Surrogate-model predictions for possibly hypothetical materials (not calculations):

crystal  symmetry  functional  refractive index at long wavelengths
C5H6Cl2HgI2Ta2  No. 2  ML-r²SCAN+rVV10 shifted to the HSE06 gap  2.20